Machine-learning estimates, not calculations

{"compound": "monoclinic HfO2", "system": "La_Hf-O_i complex", "method": "surrogate HSE06", "binding energy of the neutral pair [eV]": 1.09}
{"compound": "wurtzite GaN", "system": "interstitial Be beside S on the N site", "method": "surrogate HSE06", "reaction energy gain for S_N(+1) + Be_i(+2) + 2 e⁻ → S_N–Be_i(+1) [eV]": -0.38}